Within ML-HSE06 hybrid DFT, monoclinic BaZnBiF7 in P2_1/c, No. 14 is found to have a predicted energy band gap of 6.57 eV.
triclinic PbMo4Fe2Se2O6 in P-1, No. 2 was studied in ML-r2SCAN meta-GGA, where its predicted energy band gap equals 0.36 eV.
the Cu(001)–AlF3(01−12) interface was studied in ML-r2SCAN+rVV10 with HSE06 band edges, where its n-type Schottky barrier height equals 1.95 eV.
SmAlSF4 in C2/m was studied in ML-r2SCAN+rVV10, where its conduction-band effective mass equals 1.04 mₑ.
Within ML-r2SCAN+rVV10, a TaN(11-20) [P-62m]/SrNb2O6(010) [P2_1/c] junction (remark: this method failed a lab check) is found to have a work of separation of 1.14 J/m².
Within ML-r2SCAN+rVV10 with HSE06 band edges, an Al(100) [Fm-3m]/BaAgSb(10-10) [P6_3/mmc] stack, coincidence cell 2 (remark: this method failed a lab check) is found to have an n-type Schottky barrier height of 0.56 eV.
Within ML-r2SCAN+rVV10, amorphous ScZrAlOx (Sc:Zr:Al = 39:36:25) (remark: a learned potential made the glass) is found to have an energy of formation from the elements of -3.60 eV per atom.
Within ML-r2SCAN+U, SrLaMnTiO6 in P1 is found to have a G of 81 GPa.
A substitutional O impurity at the N site in wurtzite-derived Mg2PN3 was studied in ML-r2SCAN with HSE06 band edges (remark: further charges may be stable), where its (0/1-) CTL above the VBM equals 3.73 eV.
Within ML-r2SCAN+U+rVV10, the (100) surface of YHfO3 in Pnma is found to have an ionization energy of 3.57 eV.
amorphous W–Al–H (41 at.% W, 19 at.% Al and 40 at.% H, ρ = 2.288 g/cm³) was studied in ML-r2SCAN meta-GGA (remark: a learned potential made the glass), where its εs equals 15.8.
the orthorhombic Cu2FeGeS4(110) surface in Pmn2_1, No. 31 was studied in ML-r2SCAN meta-GGA, where its surface energy per unit area equals 0.33 J/m².
Within ML-r2SCAN+rVV10, the Cd(0001)–Mg-terminated KMgF3(001) interface (remark: this method failed a lab check) is found to have a work of separation of 0.37 J/m².
the GaAs0.4375P0.5625/AlAs interface, coherently strained to (001)-oriented GaAs0.5625P0.4375 was studied in ML-HSE06+SOC (remark: this method failed a lab check), where its valence band offset Ev(GaAs0.4375P0.5625) − Ev(AlAs) equals 0.26 eV.
The (0001) surface of Ca9Ge3N2 in P-3m1 was studied in ML-r2SCAN meta-GGA, where its E_vac − EF equals 3.34 eV.
Within ML-r2SCAN+rVV10 with HSE06 band edges, Fm-3m ZrC(100) on R-3m RbErO2(10-14) (remark: this method failed a lab check; 4f levels left out) is found to have an n-type Schottky barrier height of 1.99 eV.